Estimates, from a fitted model

# ML-estimated enthalpy of formation from the elements [eV/atom]; ML-estimated total thermal conductivity [W/m·K]; ML-estimated melting point [kelvin]; ML-estimated Debye temperature [kelvin]
Zn₅Sn₂, 0.00, 51, 556, 254
TiSi₂O₆, -3.16, 6.6, 1660, 685
lutetium bromide (LuBr₃), -2.12, 1.5, 1227, 136
Nb₆Cd₃H₂O₁₇, -2.40, 1.8, 1523, 406
Ca₃EuFeSi₆O₁₈, -3.20, 3.4, 1718, 542
Li₇Sb₂, -0.68, 3.4, 1265, 372
Mo₃N₄, -0.44, 19, 2011, 625
CrOsO4, -1.62, 13, 1776, 551
GdCu₁₀.₅₅Al₁.₄₅, -0.16, 49, 1295, 311
ordered Na₀.₅Li₀.₅F, -3.10, 8, 1095, 558
HfN2, -1.31, 24, 2439, 560
Fe₇N₁₁O₃₈, -0.67, 3.4, 660, 322
orthorhombic RbIF₂ (Pnma, orthorhombic), -1.95, 0.8, 571, 155
BMo3 (Pm-3n), -0.25, 39, 2476, 560
TbOF, -4.21, 5.0, 2425, 405
Ba₂TiMoSe₆, -1.44, 0.47, 1485, 205
CaP₂, -0.87, 2.9, 1358, 401
Nd₅As₂IO₁₀, -3.01, 1.4, 1803, 313
Eu₂InI₇, -1.40, 0.55, 762, 109
CsZnCl₃, -1.88, 0.61, 635, 152
CsNiTlF₆, -2.29, 1.2, 986, 208
Ti₃Si, -0.52, 12, 1998, 436
EuCoGa, -0.41, 9, 1120, 226
SnB, 0.05, 39, 1060, 380